Rough figures, taken from calculations and perturbed at random

Compound  Symmetry  Case  Functional  Remark  Result
wurtzite AlN  -  substitutional Be on the Al site directly beside the Li-on-Al substitution  approximate HSE06  -  transition level above valence band (0/-1) 1.09 eV
4H-SiC  -  As on Si's site next to a vacancy of C  approximate HSE06  -  E_C − ε(+1/0) 1.31 eV
hexagonal La2O3  -  substitutional strontium on the lanthanum sublattice paired with the oxygen vacancy  approximate HSE06  -  pair binding energy at total charge -1 0.26 eV
zinc-blende ZnSe  -  V_Zn defect next to N on the Se sublattice  approximate HSE06  N_Se–v_Zn can rearrange into a lower defect  pair binding energy (N_Se(-1) + v_Zn(-2) → N_Se–v_Zn(-3)) -1.27 eV
HfZrO4  Pc  nearest-neighbour configuration of the Sr-on-Hf substitution and the La_Hf substitutional defect, an ordered alloy  approximate HSE06  the host may rearrange around La_Hf–Sr_Hf(+2); the host may rearrange around La_Hf–Sr_Hf(+1)  +2/+1 charge-state transition energy above the VBM 0.01 eV
α-quartz SiO2  P3221  F at an O site beside Al substituting for Si  approximate HSE06  -  distance of the +1/0 level below the conduction band 7.8 eV
GaAs  F-43m  interstitially diffusing Hf, q = +2, zinc-blende, unpaired electrons: 2  approximate r2SCAN  The search reached its limit of time before it had tried every likely hop, so a lower path is likelier than usual; If the spin changes on the way, to 0 unpaired electrons, the barrier in r2SCAN could be as low as 0.98 eV; If the spin changes on the way, to 0 unpaired electrons, the barrier in HSE06 could be as low as 1.01 eV  energy barrier for diffusion (excluding formation) (in all three dimensions) 1.63 eV
litharge-type SnO  -  N on O's site next to a vacancy of O  approximate HSE06  -  binding energy for N_O(-1) + v_O(+2) → N_O–v_O(+1) 0.6 eV
monoclinic ZrO2  -  C on the O sublattice immediately neighbouring Hf substituting for Zr  approximate HSE06  -  +3/+1 transition level relative to the CBM (downward) 2.66 eV
In2O3  Ia-3  Co migration by the interstitial mechanism, bixbyite, charge +2, unpaired electrons: 3  approximate r2SCAN  -  kinetic barrier to long-range diffusion (in all three dimensions) 1.57 eV
Si2N2O  Cmc21  interstitial Pt atom with charge 0, orthorhombic  approximate HSE06  -  energy barrier for diffusion (excluding formation) (along [0 0 1]) 0.75 eV
silicon  -  -1 state of C_Si bound to a nearest-neighbour Si vacancy, unpaired electrons: 1  approximate HSE06  -  kinetic barrier to long-range diffusion (in all three dimensions) 2.45 eV
ZnS  -  Ta interstitial in the +4 charge state, zinc-blende, unpaired electrons: 1  approximate HSE06  In r2SCAN a form with the displaced host atom further from the guest, or the host further rearranged, lies up to 0.2 eV below the lowest compact form  kinetic barrier to long-range diffusion (in all three dimensions) 1.15 eV
wurtzite GaN  -  C_N-C_N pair  approximate HSE06  -  energy gain upon C_N(+1) + C_N(+1) → C_N–C_N(+2) 2.75 eV
θ-Al2O3  -  Hf occupying one Al site adjacent to an empty O lattice site  approximate HSE06  at or just beyond a band edge in HSE06  energy of the -1/-3 transition above the valence band top 6.15 eV
Sc2O3  -  Ta interstitial in the +5 charge state, bixbyite  approximate r2SCAN  r2SCAN's barrier changed by -0.33 eV from the smaller supercell to the larger, so it may not be converged in the cell's size  hopping barrier for long-range diffusion (in all three dimensions) 3.4 eV